ML-r2SCAN+rVV10 with HSE06 band edges predicts that P-43m Cu3VS4(110) on P42/mnm MgF2(100) has a barrier height for holes going from Cu3VS4 to MgF2 of 5.98 eV.
ML-HSE gives the (010) surface of Li2CoGeO4 (space group Pc) (from the bulk band edges) an E_vac − E_VBM of 6.37 eV.